Estimates for ideal, clean interfaces

Within estimated r2SCAN+rVV10, the cubic Au (111)/cubic VH2 (111) interface is found to have an ideal work of separation of 2.4 J/m². the hexagonal Nb2AlC (0001)/tetragonal ZnGeAs2 (110) interface was studied in estimated r2SCAN+rVV10 (remark: this method failed a lab check: work of separation), where its ideal work of separation equals 3.23 J/m². Within estimated r2SCAN+rVV10, Fm-3m NaCl(110) on Fm-3m CaS(100) is found to have an ideal work of separation of 0.47 J/m². P-3m1 CaI2(0001) on Fm-3m NaF(100) was studied in estimated r2SCAN+rVV10, where its ideal work of separation equals 0.16 J/m².